Rough figures, taken from calculations and perturbed at random.

Evaluating the segregation energy from bulk Si for C in place of Ge or Si at the interface of Ge on Si(110) (0.8×10¹⁴ per cm²) with approximate r2SCAN meta-GGA gives -0.13 eV.
Result for Fe in place of Al or Ga at the interface of Al0.25Ga0.75N on GaN(0001) (2.85×10¹⁴ per cm²), approximate HSE06 hybrid DFT level, interfacial segregation energy relative to bulk Al₀.₂₅Ga₀.₇₅N: about -0.06 eV.
Q: What is the approximate HSE06 hybrid DFT interfacial segregation energy relative to bulk In₀.₂₅Ga₀.₇₅As for Zn incorporated on Ga or In sites at the In₀.₂₅Ga₀.₇₅As/GaAs(001) heterojunction interface (at a coverage of 1.56 × 10¹⁴ atoms cm⁻²)? A: 0.0 eV.
Next is C replacing Ge or Si at the interface between Si₀.₇₅Ge₀.₂₅ and the Si(110) substrate (at a coverage of 0.6 × 10¹⁴ atoms cm⁻²) (remark: the alloy is an ordered stand-in), where approximate r2SCAN meta-GGA puts the interfacial segregation energy relative to bulk Si₀.₇₅Ge₀.₂₅ at -0.09 eV.
Next is B replacing Ge or Si at the interface between Si₀.₅Ge₀.₅ and the Si(110) substrate (at a coverage of 1.19 × 10¹⁴ atoms cm⁻²) (remark: the alloy is an ordered stand-in), where approximate HSE06 hybrid DFT puts the segregation energy from bulk Si at about -0.23 eV.
